Formula	Symmetry	Functional	Remark	Result
bilayer SbRhTe4	-	ML-r2SCAN+rVV10	this method failed a lab check	work of separation 0.452 J m⁻²
YFeBrF3	#1	ML-r2SCAN+U+rVV10	-	hole mass 18.3 m_0